ML-r2SCAN gives Sr2Li4SbAs3 [P-4m2] an interband ε_2 at 1.5 eV of 1.90.

ML-r2SCAN gives Zn2Ag intermetallic [Cmcm] an interband ε_2 at 1.5 eV of 11.9.

ML-r2SCAN gives Sr2F4InAu3 [C2/c] an interband ε_2 at 1.5 eV of 5.57.

ML-r2SCAN predicts that ordered In0.2Ga0.8 [P4/mmm] has an interband ε_2 at 1.5 eV of 50.7.

ML-r2SCAN predicts that Mg12Cu5Pd5Pt2 intermetallic [Cmmm] has an interband ε_2 at 1.5 eV of 8.8.

ML-r2SCAN gives ordered K0.5Rb0.5CdAu [F-43m] an interband ε_2 at 1.5 eV of 14.1.

ML-r²SCAN+rVV10 predicts that gold aluminum sulfide (AuAl4S3) [P63/mmc] has an interband ε_2 at 1.5 eV of 7.9.

ML-r2SCAN predicts that Y3ZrSr4 intermetallic [P4/mmm] has an interband ε_2 at 1.5 eV of 17.9.